compound; space group; system; method; γ_surf [J/m^2]
NiLaCaB2C2; P2_1/m, monoclinic; (010)-oriented surface; ML-r²SCAN; 1.25
Co3Ta2Si; Fm-3m, cubic; (110)-oriented surface; ML-r²SCAN; 2.82
Cd7PbCs16I8Br24; Cm, monoclinic; (11-2)-oriented surface; ML-r²SCAN; 0.11
AgLi2AsS4; I-4, tetragonal; (101)-oriented surface; ML-r2SCAN+rVV10; 0.44